Estimated by a model fitted to DFT

When Cmcm Sr3Sn2O7(100) on P4/nmm LaOCl(001) is calculated with ML-estimated r2SCAN+rVV10, the work of separation is 0.58 J/m². When C2/m As₂Te₃(201) on a R3̄m RbTmO₂(101̄4) substrate is calculated with ML-estimated r2SCAN+rVV10, the work of separation is 0.37 J/m². We ran ML-estimated r2SCAN+rVV10 on Fm-3m Cu(111) on P63/mmc InGaO3(0001) (remark: this method failed a lab check: work of separation) and found that its work of separation is 1.12 J/m². We ran ML-estimated r2SCAN+rVV10 on Pmmn Cu3Sn(001) on I41md TaAs(101) and found that its work of separation is 2.06 J/m². We ran ML-estimated r2SCAN+rVV10 on Cmcm NiB(111) on an I4/mmm Pt₂Si(101) substrate and found that its work of separation is 2.62 J/m². When P6322 Ni3N(11-21) on R-3m Ca2PI(10-14) is calculated with ML-estimated r2SCAN+rVV10 (remark: this method failed a lab check: work of separation), the work of separation is 1.54 J/m². When Pm3̄m ScPt(111) on a P2₁/m Pt₆Si₅(001) substrate is calculated with ML-estimated r2SCAN+rVV10, the work of separation is 3.06 J/m². When Pnma Ni₂Si(001) on a Pm3̄n V₃Sb(100) substrate is calculated with ML-estimated r2SCAN+rVV10, the work of separation is 4.17 J/m². When P63/mmc Re(0001) on P-6m2 WC(10-10) is calculated with ML-estimated r2SCAN+rVV10, the work of separation is 5.66 J/m². When R3̄m PtCoO₂(011̄2) on a Fddd SrN₆(113) substrate is calculated with ML-estimated r2SCAN+rVV10 (remark: this method failed a lab check: work of separation), the work of separation is 0.82 J/m². We ran ML-estimated r2SCAN+rVV10 on I4₁/amd Mo₂N(100) on a Cmc2₁ MoP₂(111) substrate and found that its work of separation is 3.1 J/m². We ran ML-estimated r2SCAN+rVV10 on Fm-3m Co2FeAl(100) on I4/mmm Ba2ZrS4(001) (remark: this method failed a lab check: work of separation) and found that its work of separation is 1.43 J/m². When Ti(0001) in contact with Sn-terminated SrSnO₃(010) (orthorhombic perovskite structure) is calculated with ML-estimated r2SCAN+rVV10 (remark: this method failed a lab check: a work of adhesion's change between two substrates), the work of separation is 5.43 J/m². When P6₃/mmc Mg(0001) on a C2/m Pt₃Si(101̄) substrate is calculated with ML-estimated r2SCAN+rVV10, the work of separation is 3.03 J/m². When Fm-3m ThP(100) on P63/mmc Ti2GaN(0001) is calculated with ML-estimated r2SCAN+rVV10, the work of separation is 2.89 J/m². We ran ML-estimated r2SCAN+rVV10 on Pm3̄m ScPt₃(100) on a P3̄m1 Co₂AlSi₂(011̄1) substrate and found that its work of separation is 4.4 J/m². When CoAl(110) in contact with O-terminated PtCoO₂(0001) (delafossite structure) is calculated with ML-estimated r2SCAN+rVV10 (remark: this method has passed no lab check, and failed one on pairs that react), the work of separation is 3.74 J/m². We ran ML-estimated r2SCAN+rVV10 on P63/mmc Re(10-10) on I4/mmm TiGa3(112) and found that its work of separation is 3.9 J/m². When Fm3̄m TaN(100) on a Cmcm TlI(001) substrate is calculated with ML-estimated r2SCAN+rVV10 (remark: this method failed a lab check: work of separation), the work of separation is 0.78 J/m². We ran ML-estimated r2SCAN+rVV10 on P4/mbm Hf₃Ge₂(110) on a Fm3̄m Pd(111) substrate and found that its work of separation is 4.71 J/m². We ran ML-estimated r2SCAN+rVV10 on R3̄m Y₂C(101̄4) on a P6₃/mcm Mn₅Ge₃(101̄0) substrate and found that its work of separation is 2.2 J/m². We ran ML-estimated r2SCAN+rVV10 on I4/mcm V₅Si₃(101) on a Pmmn TaNi₃(100) substrate and found that its work of separation is 4.91 J/m². When C2/m TiO(001) on Pm-3m LaZn(110) is calculated with ML-estimated r2SCAN+rVV10, the work of separation is 2.04 J/m². We ran ML-estimated r2SCAN+rVV10 on P6/mmm TaB₂(0001) on a Pm3̄m ErMg(111) substrate and found that its work of separation is 4.44 J/m². When P6₃/mmc Ru(101̄1) on a R3̄ MgTiO₃(011̄2) substrate is calculated with ML-estimated r2SCAN+rVV10 (remark: this method failed a lab check: work of separation), the work of separation is 1.9 J/m². When Pm3̄m NbO(100) on a Fm3̄m CoO(100) substrate is calculated with ML-estimated r2SCAN+rVV10 (remark: this method failed a lab check: work of separation), the work of separation is 3.14 J/m². When P6̄2m TaN(112̄0) on an Im3̄m Cs(100) substrate is calculated with ML-estimated r2SCAN+rVV10, the work of separation is 1.06 J/m². We ran ML-estimated r2SCAN+rVV10 on Pa3̄ PdAs₂(100) on an I4/mmm In(001) substrate and found that its work of separation is 1.38 J/m². When P6/mmm SrPd₅(101̄0) on a Pm3̄m TiTc(100) substrate is calculated with ML-estimated r2SCAN+rVV10, the work of separation is 4.4 J/m². We ran ML-estimated r2SCAN+rVV10 on Pm-3m NdCd(111) on P63/mmc Hf(0001) and found that its work of separation is 2.67 J/m². We ran ML-estimated r2SCAN+rVV10 on Fm-3m ThN(100) on P63/mmc BN(0001) (remark: this method failed a lab check: work of separation) and found that its work of separation is 0.7 J/m². We ran ML-estimated r2SCAN+rVV10 on I4̄2m Cu₂CdSnTe₄(001) on a F4̄3m ScAuSn(100) substrate and found that its work of separation is 1.74 J/m².